Estimates, from a fitted model

Table. ML-estimated total thermal conductivity [W/mK].
Ag7 F5 N2 Se2 0.60
Br2 Cu1 S1 Sc1 1.50
AlBrO4Ti 2.89
Mn$_{0.9605}$Rh$_{0.1695}$Sb 5.4
YbTaS4 1.95
Ba4HoB3O10 [Cm] 1.55
Ag2 Ca1 S2 1.10
Ag2 I3 Rb1 0.164
Ca2 F1 P1 3.28
TaBe$_{0.4}$Fe$_{0.83}$Te$_{3}$ 1.28
Co1 Cr1 O7 Sc2 3.05
Cs1 Dy1 Se2 1.60
Mg$_{0.62}$Cd$_{0.38}$O 6.3
Ce4 Mn2 P5 2.57
B1 Se3 Sm1 [Pna2$_{1}$, no. 33] 1.35
Ca3Ge5O12 6.2
Ni1 P1 Te3 2.87
Bi2 Br9 Li3 [P$\bar{3}$m1, no. 164] 0.405
Ag1 In3 Li2 O6 4.25
Ba$_{0.39}$Sr$_{0.61}$SnO$_{3}$ 3.63
Bi1 Hf1 Mn1 4.32
Al4 O12 Si3 8.8
La3 Mo1 P9 2.77
LiIS$_{0.24}$O$_{2.76}$ 1.02
Ir$_{0.2}$Rh$_{0.8}$ 131
K2 Mg1 S2 2.02
SbTe$_{1.6}$Mo$_{0.4}$H$_{5}$O$_{2}$F$_{6}$ 0.86
Bi1 O8 Rb1 W2 1.36
Fe$_{4.12}$Bi$_{0.88}$Se$_{7}$ 1.57
As1 Ho3 S7 1.01
Zr$_{0.16}$Ti$_{0.84}$CoSb 13.7
Li4BaP2 2.27